NiPd2Te6 (P-31m) by ML-r²SCAN+rVV10 -> speed of sound (longitudinal) 3.47 km s⁻¹